Rough figures, taken from calculations and perturbed at random.

Entry for P for Si in plane 2 (site 1, with 4 Si as neighbours) at a contact of amorphous Ni0.50Si0.50 on Si, sample 3: approximate r²SCAN (Ansatz, unrelaxed, k points: 4) shift of the electron barrier = -0.7 eV.
Turning to the Sb-for-Si substitution at plane 2, site 2 (4-fold coordinated by Si) in a-Ti$_{0.50}$Si$_{0.50}$-on-Si contact sample 10, the approximate HSE06+SOC shift of the electron barrier amounts to -0.29 eV.
Evaluating the shift of the electron barrier for the B-for-Si substitution at plane 3, site 1 (4-fold coordinated by Si) in a-Hf$_{0.50}$Si$_{0.50}$-on-Si contact sample 2 with approximate r²SCAN (VASP, relaxed, spin orbit: False) gives 0.01 eV.
The table lists the approximate r²SCAN (VASP, relaxed) shift of the electron barrier for the sulfur dopant replacing germanium at site 4 of atomic plane 2 (coordinated by 2 Ge and 2 Si) at the interface between Si$_{0.5}$Ge$_{0.5}$ and amorphous Ti$_{0.50}$(Si,Ge)0.50, wide sample 1 as -0.12 eV.
The approximate HSE06 (VASP, unrelaxed, k points: 2) prediction for the shift of the electron barrier of the amorphous Ti$_{0.50}$(Si,Ge)0.50 contact to Si$_{0.5}$Ge$_{0.5}$ with Ge replaced by C at film site 3 (neighbouring atoms 5 Ti, 1 Ge and 1 Si, sample 13) is about 0.1 eV.
The approximate r²SCAN (VASP, relaxed, k points: 4) value of the shift of the electron barrier for the gallium dopant replacing germanium at site 3 of atomic plane 3 (coordinated by 2 Ge and 2 Si) at the interface between Si$_{0.5}$Ge$_{0.5}$ and amorphous Ti$_{0.50}$(Si,Ge)0.50, sample 10 is about 0.20 eV.
For the shift of the electron barrier of P for Si in plane 2 (site 1, with 1 Ti and 4 Si as neighbours) at a contact of amorphous Ti0.50Si0.50 on Si, sample 7, approximate r²SCAN (VASP, relaxed) yields about -0.33 eV.
The approximate r²SCAN (VASP, relaxed, k points: 4, spin orbit: False) functional places the shift of the electron barrier for Sb for Si in plane 5 (site 2, with 3 Ge and 1 Si as neighbours) at a contact of amorphous Ni0.50(Si,Ge)0.50 on Si0.5Ge0.5, sample 4 at -0.83 eV.
The shift of the electron barrier obtained with approximate HSE06+SOC for the gallium dopant replacing germanium at site 3 of atomic plane 5 (coordinated by 1 Ge and 3 Si) at the interface between Si$_{0.5}$Ge$_{0.5}$ and amorphous Ti$_{0.33}$(Si,Ge)0.67, sample 4 is 1.2 eV.
We consider the B-for-Si substitution at plane 3, site 1 (4-fold coordinated by Si) in a-Ti$_{0.50}$Si$_{0.50}$-on-Si contact sample 5, for which the approximate r²SCAN (Ansatz, on VASP's structure, k points: 4) shift of the electron barrier is about 0.4 eV.
In approximate HSE06+SOC, the shift of the electron barrier associated with In for Ge in plane 1 (site 3, with 2 Ge and 2 Si as neighbours) at a contact of amorphous Ti0.50(Si,Ge)0.50 on Si0.5Ge0.5, sample 7 is 0.4 eV.
